Na14ZnSb3O15 (P21) was studied in ML-r2SCAN, where its static dielectric constant ε0 equals 9.8. A V(Nb)⁰ center in Al₈Nb₅ (#217) (Nb-rich) was studied in ML-r2SCAN, where its defect formation energy equals 1.88 eV. a Zn₀.₄₃₇₅Hg₀.₅₆₂₅Te/Mg₀.₂₅Cd₀.₇₅Te heterostructure, strained to CdTe (001) was studied in ML-HSE06 + spin-orbit coupling (remark: this method failed a lab check), where its barrier height for holes going from Hg₀.₅₆₂₅Zn₀.₄₃₇₅Te to Cd₀.₇₅Mg₀.₂₅Te equals 0.51 eV. Within ML-r2SCAN, a (1 3 2) slab of Au₄Mn₅Rh₄Si (#65) is found to have a surface energy σ of 1.52 J m⁻².